Within ML-r2SCAN+rVV10 with HSE06 band edges, a cubic ZrW₂ (100) contact on orthorhombic B₂O₃ (100) (remark: this method failed a lab check) is found to have a φ_Bp of 6.00 eV.

Within ML-r2SCAN+rVV10 with HSE06 band edges, a cubic PaIr₃ (110) contact on hexagonal PbI₂ (0001) [4H polytype] (remark: this method failed a lab check) is found to have a φ_Bp of 2.06 eV.

a cubic MgAg (100) contact on orthorhombic SrV₂O₆ (100) was studied in ML-r2SCAN+rVV10 with HSE06 band edges (remark: this method failed a lab check), where its φ_Bp equals 3.67 eV.

a cubic YPd₃ (110) contact on tetragonal AgGaSe₂ (110) was studied in ML-r2SCAN+rVV10 with HSE06 band edges (remark: this method failed a lab check), where its φ_Bp equals 1.01 eV.

Within ML-r2SCAN+rVV10 with HSE06 band edges, a trigonal ZrTe₂ (0001) contact on cubic Na₂S (110) (remark: this method failed a lab check) is found to have a φ_Bp of 1.02 eV.

a hexagonal YGa₂ (101̄1) contact on tetragonal LaCuOS (001) was studied in ML-r2SCAN+rVV10 with HSE06 band edges (remark: this method failed a lab check), where its φ_Bp equals 1.22 eV.

Within ML-r2SCAN+rVV10 with HSE06 band edges, Fm-3m LaMg3(100) on P-3m1 CaZn2P2(0001) (remark: this method failed a lab check) is found to have a φ_Bp of 0.81 eV.

Within ML-r2SCAN+rVV10 with HSE06 band edges, a cubic Ir₃Ge₇ (110) contact on rhombohedral Ba₃P₂O₈ (0001) (remark: this method failed a lab check) is found to have a φ_Bp of 3.27 eV.

P213 CoSi(100) on Cmc21 Si2N2O(110) was studied in ML-r2SCAN+rVV10 with HSE06 band edges (remark: this method failed a lab check), where its φ_Bp equals 2.62 eV.

Within ML-r2SCAN+rVV10 with HSE06 band edges, a cubic ZrRu (100) contact on rhombohedral CuRhO₂ (101̄4) (remark: this method failed a lab check) is found to have a φ_Bp of 1.24 eV.

Within ML-r2SCAN+rVV10 with HSE06 band edges, a tetragonal NbIr (101) contact on monoclinic Te₂O₅ (001) (remark: this method failed a lab check) is found to have a φ_Bp of 2.71 eV.

Within ML-r2SCAN+rVV10 with HSE06 band edges, an orthorhombic RuB₂ (110) contact on rhombohedral MgPSe₃ (0001) (remark: this method failed a lab check) is found to have a φ_Bp of 1.58 eV.